Estimated by a model fitted to DFT

At the ML-r2SCAN+rVV10 level, a cubic YPt₃(110)/rhombohedral RbTmO₂(0001) stack (remark: this method failed a lab check: work of separation) shows a work of separation of 0.61 J/m².

At the ML-r2SCAN+rVV10 level, a fcc Au(100)/trigonal Ti₃O(101̄0) stack shows a work of separation of 3.69 J/m².

At the ML-r2SCAN+rVV10 level, a WC-type ZrTe(101̄1)/fluorite-type PrH₂(111) stack shows a work of separation of 1.59 J/m².

At the ML-r2SCAN+rVV10 level, a ferroelectric orthorhombic ZrO₂(110)/tetragonal CdZnTe₂(100) [zincblende (110)] stack shows a work of separation of 0.58 J/m².

At the ML-r2SCAN+rVV10 level, a tetragonal NbAs(103)/fcc Ag(100) stack shows a work of separation of 1.74 J/m².

At the ML-r2SCAN+rVV10 level, an orthorhombic PbBr₂(101)/trigonal Sm₂O₂S(011̄1) stack shows a work of separation of 0.46 J/m².

At the ML-r2SCAN+rVV10 level, a cubic CoSi₂(110)/CsCl-type PrCd(111) stack shows a work of separation of 2.71 J/m².

According to ML-r2SCAN+rVV10, Fm-3m Au(100) on I4/m CsAgO(110) (remark: this method failed a lab check: work of separation) has a work of separation of 0.66 J/m².

At the ML-r2SCAN+rVV10 level, P63/mmc Cr2AlC(0001) on P63/m Si3N4(0001) (remark: this method failed a lab check: work of separation) shows a work of separation of 3.91 J/m².

At the ML-r2SCAN+rVV10 level, a cubic Nb₃Sn(110)/bcc Na(100) stack shows a work of separation of 1.18 J/m².

At the ML-r2SCAN+rVV10 level, a bcc Na(110)/tetragonal Mo₅Si₃(110) stack shows a work of separation of 1.55 J/m².

According to ML-r2SCAN+rVV10, a tetragonal TaAs(001)/hexagonal Ti(101̄1) stack has a work of separation of 4.76 J/m².

According to ML-r2SCAN+rVV10, a tetragonal Zr₂Ni(110)/TiO₂(101) (P4₂/mnm) stack (remark: this method failed a lab check: work of separation) has a work of separation of 3.3 J/m².

At the ML-r2SCAN+rVV10 level, a monoclinic Nb₂Se₃(101̄)/hcp Lu(101̄1) stack shows a work of separation of 2.23 J/m².

At the ML-r2SCAN+rVV10 level, a tetragonal Pd₄S(110)/tetragonal MnIr(112) stack shows a work of separation of 3.88 J/m².

According to ML-r2SCAN+rVV10, Cmce CoGe2(110) on P-4m2 AlInAs2(001) [zincblende (100)] (remark: this method failed a lab check: work of separation) has a work of separation of 1.56 J/m².

According to ML-r2SCAN+rVV10, an orthorhombic Mo₂C(101)/cubic Rb₂Te(111) stack (remark: this method failed a lab check: work of separation) has a work of separation of 0.75 J/m².

At the ML-r2SCAN+rVV10 level, R-3m Sr3P2O8(0001) on R-3c Al2O3(01-12) shows a work of separation of 1.26 J/m².

According to ML-r2SCAN+rVV10, a cubic ScSb(100)/hexagonal WC(101̄1) stack has a work of separation of 2.39 J/m².

At the ML-r2SCAN+rVV10 level, an Al(001)/B-terminated NbB₂(0001) (aluminium diboride type) stack (remark: this method has passed no lab check, and failed one on pairs that react) shows a work of separation of 2.75 J/m².

According to ML-r2SCAN+rVV10, a hexagonal Co(0001)/tetragonal ZnGeP₂(110) stack (remark: this method failed a lab check: work of separation) has a work of separation of 2.72 J/m².

At the ML-r2SCAN+rVV10 level, an orthorhombic Nb₃B₄(001)/body-centered tetragonal In(110) stack shows a work of separation of 2.62 J/m².

At the ML-r2SCAN+rVV10 level, P63/mmc Zr3Al3C5(0001) on P63/mmc Be(0001) shows a work of separation of 2.47 J/m².

According to ML-r2SCAN+rVV10, an orthorhombic FeAl₃Si₂(001)/orthorhombic PdP₂O₆(010) stack (remark: this method failed a lab check: work of separation) has a work of separation of 1.53 J/m².